Surrogate-model predictions

At the ML-estimated r2SCAN+rVV10 level, Im-3m Cs(110) on Cmmm Ta5B6(010) shows a work of separation of 1 J/m2.

At the ML-estimated r2SCAN+rVV10 level, YRh$_2$ (100) on top of Y$_3$TaO$_7$ (010) (remark: this method failed a lab check: work of separation) shows a work of separation of 2.4 J/m2.

According to ML-estimated r2SCAN+rVV10, NbTe$_4$ (110) on top of W$_2$C (101) has a work of separation of 2.4 J/m2.

At the ML-estimated r2SCAN+rVV10 level, Cmcm FeAl6(100) on P6/mmm TaB2(10-11) shows a work of separation of 2.5 J/m2.

According to ML-estimated r2SCAN+rVV10, trigonal SrMg2Sb2(10-11)/rhombohedral lithium cobalt oxide (10-14) has a work of separation of 0.8 J/m2.

According to ML-estimated r2SCAN+rVV10, P-3m1 SnS2(0001) on Pm-3m TlCl(110) has a work of separation of 0.3 J/m2.

According to ML-estimated r2SCAN+rVV10, P-31m Ta2N(11-2-1) on I4/mmm WSi2(101) has a work of separation of 3.6 J/m2.

At the ML-estimated r2SCAN+rVV10 level, K$_2$UO$_4$ (001) on top of MgF$_2$ (100) shows a work of separation of 0.3 J/m2.

According to ML-estimated r2SCAN+rVV10, Ag (100) on top of LaOCl (001) (remark: this method failed a lab check: work of separation) has a work of separation of 0.5 J/m2.

According to ML-estimated r2SCAN+rVV10, baddeleyite-structured HfO$_2$ ($\bar{1}$11) with a Be (0001) overlayer (remark: this method failed a lab check: a work of adhesion's change between two substrates) has a work of separation of 1.2 J/m2.

According to ML-estimated r2SCAN+rVV10, Na$_2$O (110) with a Rh (001) overlayer (remark: this method failed a lab check: a work of adhesion's change between two substrates) has a work of separation of 1.6 J/m2.

According to ML-estimated r2SCAN+rVV10, Ru$_2$B$_3$ (10$\bar{1}$2) on top of MoB$_2$ (10$\bar{1}$1) has a work of separation of 5.1 J/m2.

According to ML-estimated r2SCAN+rVV10, Be (0001) on top of WSi$_2$ (110) has a work of separation of 3.1 J/m2.

At the ML-estimated r2SCAN+rVV10 level, MoSi$_2$ (001) with a Pd (001) overlayer (remark: this method has passed no lab check, and failed one on pairs that react) shows a work of separation of 4.8 J/m2.

According to ML-estimated r2SCAN+rVV10, C2/m Nb2Se(001) on I-42m Zr3GeO8(001) (remark: this method failed a lab check: work of separation) has a work of separation of 1.1 J/m2.

According to ML-estimated r2SCAN+rVV10, Fm-3m InTe(100) on P4/nmm BiOF(001) (remark: this method failed a lab check: work of separation) has a work of separation of 0.4 J/m2.

According to ML-estimated r2SCAN+rVV10, Ni$_2$B (112) with a Nb (110) overlayer (remark: this method has passed no lab check, and failed one on pairs that react) has a work of separation of 4.7 J/m2.

According to ML-estimated r2SCAN+rVV10, Zn (0001) on top of TbHg (110) has a work of separation of 1.8 J/m2.

According to ML-estimated r2SCAN+rVV10, Pm-3m SrHg(110) on Fd-3m Co3O4(110) (remark: this method failed a lab check: work of separation) has a work of separation of 3.2 J/m2.

At the ML-estimated r2SCAN+rVV10 level, P63/mmc Dy(10-10) on I4/mcm Ir3Si(101) shows a work of separation of 4.4 J/m2.

According to ML-estimated r2SCAN+rVV10, MgPd (100) on top of Fe$_2$B (001) has a work of separation of 3.2 J/m2.

According to ML-estimated r2SCAN+rVV10, β-MoTe$_2$ (001) on top of Tb (0001) has a work of separation of 1.9 J/m2.

According to ML-estimated r2SCAN+rVV10, R-3m NaLuS2(10-14) on F-43m GaSb(100) has a work of separation of 0.4 J/m2.

At the ML-estimated r2SCAN+rVV10 level, BeAl$_2$O$_4$ (101) with a Ca (111) overlayer (remark: this method failed a lab check: a work of adhesion's change between two substrates) shows a work of separation of 1.6 J/m2.

At the ML-estimated r2SCAN+rVV10 level, Fm-3m Th(100) on P42/mnm RuO2(101) shows a work of separation of 5.5 J/m2.

According to ML-estimated r2SCAN+rVV10, Cmcm LaRh(010) on P63/mmc Li3As(10-11) (remark: this method failed a lab check: work of separation) has a work of separation of 1 J/m2.

At the ML-estimated r2SCAN+rVV10 level, I4/mcm Mo5Si3(100) on Pm-3m SmRh(100) shows a work of separation of 4.5 J/m2.

At the ML-estimated r2SCAN+rVV10 level, B-terminated MgB$_2$ (10$\bar{1}$4) with a K (110) overlayer (remark: this method has passed no lab check, and failed one on pairs that react) shows a work of separation of 1 J/m2.

According to ML-estimated r2SCAN+rVV10, Pm-3m CsPbCl3(100) on R-3m CaCN2(11-20) has a work of separation of 0.8 J/m2.

At the ML-estimated r2SCAN+rVV10 level, Ti$_6$Ge$_5$ (011) on top of RbYS$_2$ (10$\bar{1}$4) (remark: this method failed a lab check: work of separation) shows a work of separation of 1.1 J/m2.

According to ML-estimated r2SCAN+rVV10, Pbca HfO2(001) on Fm-3m KI(100) has a work of separation of 0.5 J/m2.

At the ML-estimated r2SCAN+rVV10 level, TiSb$_2$ (110) on top of CaTe (100) (remark: this method failed a lab check: work of separation) shows a work of separation of 0.5 J/m2.